Calculated results with some random noise added

| formula | symmetry | case | functional | remark | result |
|---|---|---|---|---|---|
| α-Al2O3 | R-3c | yttrium in place of one aluminum atom beside carbon at an oxygen site | approximate HSE06 | the host may rearrange around C_O–Y_Al(+2) | CBM-referenced depth of ε(+2/+1) 5 eV |
| 4H-SiC | P63mc | B on C's site next to Cl on C's site | approximate HSE06 | - | energy lowering upon pairing, B_C(-1) + Cl_C(+1) → B_C–Cl_C(0) 0.62 eV |
| diamond-cubic Ge | Fd-3m | V_Ge-Li_i complex | approximate HSE06 | the atom fills the vacancy | transition level above valence band (-2/-3) 0.48 eV |
| polar orthorhombic HfO2 | - | substitutional Al on the Hf sublattice next to a Ta atom occupying a Hf site | approximate HSE06 | some electrons of Al_Hf–Ta_Hf(-3) may be the host's own; some electrons of Al_Hf–Ta_Hf(-4) may be the host's own; Al_Hf–Ta_Hf(-4) may not be converged | transition level above valence band (-3/-4) 4.94 eV |
| Si-I | - | Zn replacing a Si atom paired with interstitial Co | approximate HSE06 | - | thermodynamic 0/-1 level above the valence band 0.04 eV |
| m-ZrO2 | - | nearest-neighbor pair of interstitial fluorine and gallium in place of one zirconium atom | approximate HSE06 | Ga_Zr–F_i(+1) can rearrange into a lower defect; a lower state of Ga_Zr–F_i(+1) may be missing; F_i(+1) can rearrange into a lower defect; F_i can rearrange into a lower defect | energy released by the reaction Ga_Zr(0) + F_i(+1) → Ga_Zr–F_i(+1) 2.71 eV |
| orthorhombic Si2N2O | - | B on Si's site next to O on N's site | approximate HSE06 | - | thermodynamic +1/0 level above the valence band -0.32 eV |
| beta-Ga2O3 | C2/m | Ca_Ga-Cl_O complex | approximate HSE06 | - | energy released by the reaction Ca_Ga(-1) + Cl_O(+1) → Ca_Ga–Cl_O(0) 0.56 eV |
| SnO2 | P42/mnm | W substituting Sn and migrating via a Sn vacancy with charge -2, rutile | approximate HSE06 | - | activation energy for migration (along [0 0 1]) 4.27 eV |
| InGaZnO4 | P2/m | empty In lattice site in the first coordination shell of one H atom in an interstitial position, an ordered alloy | approximate HSE06 | the host may rearrange around v_In–H_i(0); the host may rearrange around v_In(0) | binding energy of the neutral pair 3.15 eV |
| HfZrO4 | Pc | Ga_Hf-N_O pair, an ordered alloy | approximate HSE06 | - | fixed-charge binding energy for Ga_Hf(-1) + N_O(+3) → Ga_Hf–N_O(+2) 1.82 eV |
| wurtzite GaN | - | C on N's site next to Mg on Ga's site | approximate HSE06 | - | ε(-1/-2) measured down from the conduction band edge 0.78 eV |